{"formula": "lanthanum oxide (La₂O₃)", "sg": "Pbcn, orthorhombic", "case": "Cl_O, growth conditions giving the lowest defect formation energy", "xc": "ML-r²SCAN with HSE06 band edges", "remark": "further charges may be stable", "formation energy with Fermi level at valence band top (charge +1) [eV]": -2.6}
{"formula": "scandium nickel antimonide (ScNiSb)", "sg": "F-43m, cubic", "case": "Se_Sb, growth conditions giving the lowest defect formation energy", "xc": "ML-r²SCAN with HSE06 band edges", "remark": "further charges may be stable", "formation energy with Fermi level at valence band top (charge +1) [eV]": 1.0}
{"formula": "cadmium beryllium selenide (CdBe₃Se₄)", "sg": "P-4m2, tetragonal", "case": "Seᵢ, growth conditions giving the lowest defect formation energy", "xc": "ML-r²SCAN+rVV10 with HSE06 band edges", "remark": "further charges may be stable", "formation energy with Fermi level at valence band top (charge +1) [eV]": 1.7}
{"formula": "Ba4PtHf2O10", "sg": "Cmce", "case": "I on O's site, in the growth that favours it most", "xc": "ML-r²SCAN with HSE06 band edges", "remark": "further charges may be stable", "formation energy with Fermi level at valence band top (charge +1) [eV]": 1.4}
{"formula": "Ca₃Ta₄As₂Pb₃O₂₄", "sg": "I4mm, tetragonal", "case": "Nb_Pb, growth conditions giving the lowest defect formation energy", "xc": "ML-r²SCAN with HSE06 band edges", "remark": "further charges may be stable", "formation energy with Fermi level at valence band top (charge +1) [eV]": -0.5}
{"formula": "lanthanum indium oxide (La₃InO₆)", "sg": "Cmc2₁, orthorhombic", "case": "N_O, growth conditions giving the lowest defect formation energy", "xc": "ML-r²SCAN with HSE06 band edges", "remark": "further charges may be stable", "formation energy with Fermi level at valence band top (charge +1) [eV]": 0.9}
{"formula": "Sr₂TeF₂", "sg": "I4/mmm, tetragonal", "case": "I_Te, growth conditions giving the lowest defect formation energy", "xc": "ML-r²SCAN with HSE06 band edges", "remark": "further charges may be stable", "formation energy with Fermi level at valence band top (charge +1) [eV]": -2.2}
{"formula": "barium magnesium sulfide (BaMg₂S₃)", "sg": "P-3m1, trigonal", "case": "N_S, growth conditions giving the lowest defect formation energy", "xc": "ML-r²SCAN with HSE06 band edges", "remark": "further charges may be stable", "formation energy with Fermi level at valence band top (charge +1) [eV]": 1.7}
{"formula": "BaGa(BO₃)F₂", "sg": "P6₃/m, hexagonal", "case": "Hᵢ, growth conditions giving the lowest defect formation energy", "xc": "ML-r²SCAN with HSE06 band edges", "remark": "further charges may be stable", "formation energy with Fermi level at valence band top (charge +1) [eV]": -2.3}
{"formula": "calcium aluminum selenide (CaAl₄Se₇)", "sg": "Pmn2₁, orthorhombic", "case": "Seᵢ, growth conditions giving the lowest defect formation energy", "xc": "ML-r²SCAN with HSE06 band edges", "remark": "further charges may be stable", "formation energy with Fermi level at valence band top (charge +1) [eV]": 0.3}
{"formula": "Nb₃Br₂Te₅", "sg": "I-43m, cubic", "case": "V_Te, growth conditions giving the lowest defect formation energy", "xc": "ML-r²SCAN with HSE06 band edges", "remark": "further charges may be stable", "formation energy with Fermi level at valence band top (charge +1) [eV]": 1.6}
{"formula": "CdBeSe2", "sg": "I-42d", "case": "N on Se's site, in the growth that favours it most", "xc": "ML-r²SCAN with HSE06 band edges", "remark": "further charges may be stable", "formation energy with Fermi level at valence band top (charge +1) [eV]": 3.5}
{"formula": "CsK₄CdPtCl₁₁", "sg": "I4/mmm, tetragonal", "case": "V_Cl, growth conditions giving the lowest defect formation energy", "xc": "ML-r²SCAN+rVV10 with HSE06 band edges", "remark": "further charges may be stable", "formation energy with Fermi level at valence band top (charge +1) [eV]": -0.5}
{"formula": "dysprosium scandium aluminum oxide (Dy₂ScAlO₆)", "sg": "P2₁/c, monoclinic", "case": "Al_Sc, growth conditions giving the lowest defect formation energy", "xc": "ML-r²SCAN with HSE06 band edges", "remark": "further charges may be stable", "formation energy with Fermi level at valence band top (charge +1) [eV]": -0.5}
{"formula": "BaGa₂Si₂O₈", "sg": "C2/c, monoclinic", "case": "Tb_Ba, growth conditions giving the lowest defect formation energy", "xc": "ML-r²SCAN with HSE06 band edges", "remark": "further charges may be stable", "formation energy with Fermi level at valence band top (charge +1) [eV]": -2.1}
{"formula": "nickel hafnium oxide (Ni₂HfO₄)", "sg": "P2/c, monoclinic", "case": "V_Hf, growth conditions giving the lowest defect formation energy", "xc": "ML-r²SCAN with HSE06 band edges", "remark": "further charges may be stable", "formation energy with Fermi level at valence band top (charge +1) [eV]": 4.8}
{"formula": "kesterite Ag₂ZnSiS₄", "case": "P_Si, growth conditions giving the lowest defect formation energy", "xc": "ML-r²SCAN with HSE06 band edges", "remark": "further charges may be stable", "formation energy with Fermi level at valence band top (charge +1) [eV]": -0.7}
{"formula": "lanthanum palladium oxide (La₂Pd₂O₅)", "sg": "P4₂/m, tetragonal", "case": "S_O, growth conditions giving the lowest defect formation energy", "xc": "ML-r²SCAN with HSE06 band edges", "remark": "further charges may be stable", "formation energy with Fermi level at valence band top (charge +1) [eV]": 2.0}
{"formula": "Ca₂ZrTiSi₂O₁₀", "sg": "P-1, triclinic", "case": "Co_Zr, growth conditions giving the lowest defect formation energy", "xc": "ML-r²SCAN with HSE06 band edges", "remark": "further charges may be stable", "formation energy with Fermi level at valence band top (charge +1) [eV]": 0.6}
{"formula": "barium arsenide (BaAs₂)", "sg": "Pc, monoclinic", "case": "O_As, growth conditions giving the lowest defect formation energy", "xc": "ML-r²SCAN+rVV10 with HSE06 band edges", "remark": "further charges may be stable", "formation energy with Fermi level at valence band top (charge +1) [eV]": 1.6}
{"formula": "Sb₂OS₂", "sg": "P-1, triclinic", "case": "Sb_S, growth conditions giving the lowest defect formation energy", "xc": "ML-r²SCAN with HSE06 band edges", "remark": "further charges may be stable", "formation energy with Fermi level at valence band top (charge +1) [eV]": 0.1}
{"formula": "thorium titanium oxide (Th₂TiO₆)", "sg": "C2/c, monoclinic", "case": "Al_Ti, growth conditions giving the lowest defect formation energy", "xc": "ML-r²SCAN with HSE06 band edges", "remark": "further charges may be stable", "formation energy with Fermi level at valence band top (charge +1) [eV]": 0.9}
{"formula": "cesium tin antimonide (CsSnSb)", "sg": "Pnma, orthorhombic", "case": "S_Sb, growth conditions giving the lowest defect formation energy", "xc": "ML-r²SCAN with HSE06 band edges", "remark": "further charges may be stable", "formation energy with Fermi level at valence band top (charge +1) [eV]": 0.4}
{"formula": "Bi7CrSb24S48", "sg": "P1", "case": "Ni on Bi's site, in the growth that favours it most", "xc": "ML-r²SCAN+rVV10 with HSE06 band edges", "remark": "further charges may be stable", "formation energy with Fermi level at valence band top (charge +1) [eV]": 1.0}